Estimates for ideal, clean interfaces

estimated r2SCAN+rVV10 predicts that Fm-3m Pt(100) on F-43m VFeSb(100) (remark: this method failed a lab check: work of separation) has an interface separation energy of 4.23 J m⁻².
estimated r2SCAN+rVV10 gives the Ta2N(0001) [P-31m]/TaN(10-10) [P-62m] interface an interface separation energy of 6.21 J m⁻².
estimated r2SCAN+rVV10 predicts that the ScAl3(100) [Pm-3m]/MnTe(10-10) [P63/mmc] interface (remark: this method failed a lab check: work of separation) has an interface separation energy of 0.9 J m⁻².
estimated r2SCAN+rVV10 gives Ba(110) on MoSi2(001) (molybdenum disilicide structure) (remark: this method has passed no lab check, and failed one on pairs that react) a work of interfacial separation per unit area of 2.17 J m⁻².
estimated r2SCAN+rVV10 predicts that the ScF3(110) [Pm-3m]/InGaAs2(100) [P-4m2] [zincblende (110)] interface has an interface separation energy of 0.68 J m⁻².
estimated r2SCAN+rVV10 predicts that the NbTe2(20-1) [C2/m]/YOF(0001) [R-3m] interface (remark: this method failed a lab check: work of separation) has an interface separation energy of 0.38 J m⁻².
estimated r2SCAN+rVV10 gives the Co(10-10) [P63/mmc]/Co2FeAl(110) [Fm-3m] interface an interface separation energy of 4.52 J m⁻².
estimated r2SCAN+rVV10 predicts that the VP(10-10) [P63/mmc]/VN(100) [Fm-3m] interface has an interface separation energy of 0.94 J m⁻².
estimated r2SCAN+rVV10 predicts that the Tm(10-11) [P63/mmc]/SrZn2P2(0001) [P-3m1] interface (remark: this method failed a lab check: work of separation) has an interface separation energy of 2.31 J m⁻².
estimated r2SCAN+rVV10 gives the FePt(100) [P4/mmm]/Ba2ZnSb2(010) [Ibam] interface (remark: this method failed a lab check: work of separation) an interface separation energy of 1.6 J m⁻².
estimated r2SCAN+rVV10 gives Pnma LaRhO3(001) on R-3 CaSnO3(10-14) an interface separation energy of 2.08 J m⁻².
estimated r2SCAN+rVV10 predicts that the HoTl(100) [Pm-3m]/RbLaO2(10-14) [R-3m] interface (remark: this method failed a lab check: work of separation) has an interface separation energy of 1.56 J m⁻².